Machine-learning estimates, not calculations

| formula | symmetry | case | theory | result |
|---|---|---|---|---|
| InP | F-43m | interstitially diffusing Ru in charge state 0, zinc-blende | ML-estimated HSE06 | energy barrier for diffusion (excluding formation) 0.96 eV |
| GaP | - | +3 state of Br in interstitial configuration, zinc-blende | ML-estimated HSE06 | kinetic barrier to long-range diffusion 1.75 eV |
| polar orthorhombic HfO2 | - | Ba_int in charge state +2 | ML-r2SCAN | rate-limiting migration barrier 1.93 eV |
| TaN | - | Se(Ta) diffusing via V(Ta), WC-type | ML-predicted r2SCAN | activation energy for migration 3.79 eV |
| tetragonal SrTiO3 | - | Cu interstitial [+3] | estimated r2SCAN | migration barrier 1.75 eV |
| Y2O3 | Ia-3 | interstitial Co diffusion, bixbyite, charge +3 | ML-predicted r2SCAN | migration barrier 1.56 eV |
| wurtzite ZnO | - | I on O moving with a neighbouring V_O, q = +1 | estimated HSE06 | migration barrier 2.87 eV |
| SiC | - | Sc on the Si site paired with a Si vacancy, q = +1, 3C | surrogate r2SCAN | diffusion barrier 5.48 eV |
| CdTe | F-43m | interstitial Ru diffusion, zinc-blende, charge +3 | estimated HSE06 | migration enthalpy 1.06 eV |
| Al2O3 | R-3c | interstitial Cr atoms, q = +1, corundum | ML-estimated r2SCAN | hopping barrier for long-range diffusion 3.17 eV |
| BN | - | Br_int [+1], zinc-blende | estimated r2SCAN | migration energy 2.85 eV |
| GeO2 | - | +3 state of mobile interstitial Ga, rutile | ML-estimated r2SCAN | rate-limiting migration barrier 0.29 eV |
| Y3Al5O12 | Ia-3d | Ta interstitial with charge +5, garnet | estimated r2SCAN | kinetic barrier to long-range diffusion 1.72 eV |
| SiO2 | P3221 | Ge_i in charge state -2, α-quartz | ML-predicted HSE06 | migration energy 1.06 eV |
| tetragonal ZrO2 | - | diffusion of interstitial vanadium, q=+5 | ML-estimated r2SCAN meta-GGA | migration barrier 2.37 eV |
| bulk 2H-WSe2 | - | S in interstitial configuration [-2] | estimated r2SCAN | diffusion barrier 1.34 eV |
| zinc-blende GaSb | - | interstitially diffusing Be carrying total charge +2 | estimated HSE06 | migration enthalpy 0.52 eV |
| cuprite Cu2O | - | S_i in the -2 charge state | ML-estimated r2SCAN | migration energy 0.36 eV |
| zinc-blende GaAs | - | substitutional Cd on the Ga sublattice diffusing with a Ga vacancy in the -4 charge state | ML-predicted HSE06 | migration enthalpy 2.09 eV |
| ZnTe | F-43m | vacancy-mediated zirconium diffusion, zinc-blende, on Zn's site, paired with a vacancy of Zn, charge 0 | ML-predicted r2SCAN | migration energy 1.39 eV |
| AlN | - | Li_Al + V_Al complex in the -5 charge state, wurtzite | estimated r2SCAN | migration barrier 2.08 eV |
| ZrSiO4 | I41/amd | Pt migration by the interstitial mechanism, zircon-type, charge 0 | estimated HSE06 | migration barrier 0.59 eV |
| ZnS | - | Sr in interstitial configuration in the +2 charge state, zinc-blende | ML-estimated r2SCAN | activation energy for migration 1.18 eV |
| Ga2O3 | - | Ta_Ga–V_Ga complex in charge state -3, β-phase | ML-r2SCAN | migration enthalpy 2.43 eV |
| Si | Fd-3m | Nb hopping via vacancies, diamond-cubic, on Si's site, paired with a vacancy of Si, charge -2 | ML-predicted r2SCAN | migration energy 1.84 eV |
| rutile titanium dioxide | P42/mnm, tetragonal | interstitial vanadium diffusion, q = +2 | ML-estimated r2SCAN | migration barrier 1.52 eV |
| Sc2O3 | - | Mo(Sc) diffusing via V(Sc) [0], bixbyite | ML-estimated r2SCAN | migration barrier 3.45 eV |
| LaAlO3 | - | +1 state of diffusing Mn interstitials, rhombohedral | ML-HSE06 | long-range migration barrier 1.51 eV |
| TaC | - | Re_C bound to a nearest-neighbour C vacancy, rock-salt | surrogate r2SCAN | migration barrier 4.35 eV |
| SnO2 | P42/mnm | Fe migration by the interstitial mechanism, rutile, charge +2 | surrogate r2SCAN | long-range migration barrier 0.42 eV |
| C | - | Mo_C + V_C complex in charge state -2, diamond-cubic | estimated r2SCAN | activation energy for migration 8.05 eV |
| MoS2 | P63/mmc | interstitial Te with charge +2, bulk 2H | estimated r2SCAN | rate-limiting migration barrier 1 eV |